Surrogate-model predictions (not calculations).

We ran ML-r2SCAN+U+rVV10 on Zn2MnSnO6 (P2221) and found that its shear modulus is 76 GPa.
When Ca2Fe2H5I3O18 (P-31c) is calculated with ML-r2SCAN+rVV10, the shear modulus is 32 GPa.